Approximate values from a learned model for real and hypothetical materials:

P4/nmm ZrS(001) on R-3c IrF3(0001) by ML-r2SCAN+rVV10 with HSE06 band edges (remark: this method failed a lab check) => Schottky barrier height for electrons 1.65 eV